Surrogate-model predictions

rutile germanium dioxide, Mo–P defect pair (Mo_Ge–P_O); surrogate hybrid DFT (HSE06); binding energy (positive if they attract) (Mo_Ge(+2) + P_O(-1) → Mo_Ge–P_O(+1)): 1.66 eV
ferroelectric orthorhombic hafnium oxide, C–Si defect pair (C_Hf–Si_Hf); surrogate hybrid DFT (HSE06); binding energy (positive if they attract) (Fermi level at the host's own trapped hole's level): 0.95 eV